Estimated by a model fitted to DFT

When hexagonal HfB2(0001) on a C15 YRh2(100) substrate is calculated with ML-estimated r²SCAN+rVV10, the interfacial work of separation is 4.72 J/m^2.
We ran ML-estimated r²SCAN+rVV10 on hexagonal MgB2(0001) on a perovskite YScO3(100) substrate (remark: this method failed a lab check: work of separation) and found that its interfacial work of separation is 2.1 J/m^2.
When Nb(110)/molybdite-type MoO3(100) is calculated with ML-estimated r²SCAN+rVV10 (remark: this method failed a lab check: a work of adhesion's change between two substrates), the interfacial work of separation is 3.63 J/m^2.
When monoclinic HfTe3(001) on a monoclinic Ba2ZnO3(001) substrate is calculated with ML-estimated r²SCAN+rVV10 (remark: this method failed a lab check: work of separation), the interfacial work of separation is 0.48 J/m^2.
We ran ML-estimated r²SCAN+rVV10 on Fm-3m Ir2P(111) on Fm-3m Li3Sb(100) (remark: this method failed a lab check: work of separation) and found that its interfacial work of separation is 2.06 J/m^2.
When hexagonal NbB2(10-11) on an orthorhombic Si2N2O(010) substrate is calculated with ML-estimated r²SCAN+rVV10 (remark: this method failed a lab check: work of separation), the interfacial work of separation is 1.83 J/m^2.
We ran ML-estimated r²SCAN+rVV10 on hexagonal Hf5Ge3(10-10) on a tetragonal SrWO4(001) substrate (remark: this method failed a lab check: work of separation) and found that its interfacial work of separation is 1.92 J/m^2.
When hexagonal NbSe2(0001) on a tetragonal Y2BiO2(103) substrate is calculated with ML-estimated r²SCAN+rVV10, the interfacial work of separation is 0.95 J/m^2.